1. potassium rhodium lead hydride (KRhPbH6) [F-43m, #216]: ML-r2SCAN energy difference between the first and second conduction bands 2.49 eV
2. MgMn3Hg2Te2S4 [R3m]: ML-r2SCAN energy difference between the first and second conduction bands 0.73 eV
3. protactinium phosphide (PaP10) [P-1, #2]: ML-r2SCAN+rVV10 energy difference between the first and second conduction bands 0.12 eV
4. lithium copper hafnium telluride (LiCu3HfTe4) [P-43m, #215]: ML-r2SCAN energy difference between the first and second conduction bands 0.10 eV
5. Lu3Tl3In2Ir2Se12 [Amm2, #38]: ML-r2SCAN energy difference between the first and second conduction bands 0.14 eV
6. SrPdTeO6 [P312, #149]: ML-r2SCAN energy difference between the first and second conduction bands 0.32 eV
7. NaAg2AsO4 [I-42m, #121]: ML-r2SCAN energy difference between the first and second conduction bands 4.66 eV
8. C19H16BrNO3 [P21, #4]: ML-r2SCAN+rVV10 energy difference between the first and second conduction bands 0.00 eV
9. CaCd2Se3 [I4/m]: ML-r2SCAN+rVV10 energy difference between the first and second conduction bands 0.94 eV
10. potassium lead palladium chloride (K2Pb2PdCl8) [Cc, #9]: ML-r2SCAN+rVV10 energy difference between the first and second conduction bands 0.51 eV
11. BaSr2CaSb2O [I4mm, #107]: ML-r2SCAN+rVV10 energy difference between the first and second conduction bands 0.76 eV
12. Gd2Hf2O5S2 [I4/mmm, #139]: ML-r2SCAN energy difference between the first and second conduction bands 0.17 eV
13. La(TeO4)Cl [C2/m]: ML-r2SCAN energy difference between the first and second conduction bands 0.54 eV
14. sodium erbium oxide (NaErO2) [C2/c, #15]: ML-r2SCAN energy difference between the first and second conduction bands 0.86 eV
15. francium gold hydride (FrAuH4) [C2/c, #15]: ML-r2SCAN energy difference between the first and second conduction bands 0.44 eV
16. barium chromium oxide (Ba2CrO5) [C2/c, #15]: ML-r2SCAN energy difference between the first and second conduction bands 0.02 eV
17. Cs3Hg2Cl2F5 [C2/c, #15]: ML-r2SCAN+rVV10 energy difference between the first and second conduction bands 0.94 eV
18. Ca3Ga4SiHgO12 [P21/c]: ML-r2SCAN energy difference between the first and second conduction bands 0.90 eV
19. LiNbF6 [R-3]: ML-r2SCAN energy difference between the first and second conduction bands 0.00 eV
20. Sr2PAt [R-3m]: ML-r2SCAN+rVV10 energy difference between the first and second conduction bands 1.62 eV
21. AgBTe2 [P21, #4]: ML-r2SCAN energy difference between the first and second conduction bands 0.33 eV
22. Na3Y5Zr3H2S14 [Cc, #9]: ML-r2SCAN energy difference between the first and second conduction bands 0.03 eV
23. Sr2Cs(PO4)2 [C2/m, #12]: ML-r2SCAN energy difference between the first and second conduction bands 3.71 eV
24. Ba3Y2Ge3O12 [Ia-3d, #230]: ML-r2SCAN energy difference between the first and second conduction bands 1.09 eV